Estimates, from a fitted model

The ML-estimated lattice contribution to the thermal conductivity of RuIn0.36Sb2Te0.64 equals 0.81 W/(m K). The ML-estimated refractive index of CsCuI3 equals 1.80. The ML-estimated band gap of SnCuY3Se7 [P6_3] equals 1.97 eV. The ML-estimated a lattice parameter of cesium hexabromoselenate(IV) (Cs2SeBr6) (Fm-3m) equals 11.34 Å. The ML-estimated band gap of CsRbFeCl4 equals 3.44 eV. The ML-estimated lattice contribution to the thermal conductivity of Sr3BPt3 equals 1.29 W/(m K). The ML-estimated band gap of Zr3K4Te14 equals 0.76 eV. The ML-estimated elastic constant C12 of Fe2CdKF9 equals 48 GPa. The ML-estimated band gap of Nd2NaHO3 equals 4.58 eV. The ML-estimated Young's modulus of AgV2 equals 137 GPa. The ML-estimated Debye temperature of LaAlPd equals 219 K. The ML-estimated bulk modulus of AlNa6Sb3 equals 29.6 gigapascals.